Rough figures, taken from calculations and perturbed at random.

The short answer is that the approximate r2SCAN+rVV10 unrelaxed work of separation for monolayer SnS2 on Ti(0001) (remark: the sheet didn't stay whole) is about 9.52 J/m².
For reference, the approximate r²SCAN lowest energy found relative to the nearest pair (charge -1, 3.43 Å apart) for a defect pair of substitutional N on the O site and substitutional Y on the Al site in α-Al2O3 (R-3c, No. 167) is about -0.73 eV.
Checked the approximate r2SCAN+rVV10 with HSE06 band edges valence offset (film less substrate) for a BaZnF4(110)/ZnAs(010) heterostructure and got about -4.32 eV.
[approximate r2SCAN (Ansatz, on a learned potential's structure, mesh ang: 32)] The segregation energy per defect for Cu Σ5(210) GB + C_i (site 2) + S_Cu (loose site) is about -0.31 eV.
Note that the approximate r2SCAN+rVV10 with HSE06 band edges conduction offset (film less substrate) for a BaMoO4(001)/Bi2GeO5(100) heterostructure is 1.2 eV.
This section concerns Ge_Al or Ge_Ga at the Al0.5Ga0.5As/GaAs(001) interface (1.56·10¹⁴ at./cm²), whose partition energy (inside Al0.5Ga0.5As less inside GaAs) in approximate HSE is about -0.12 eV.
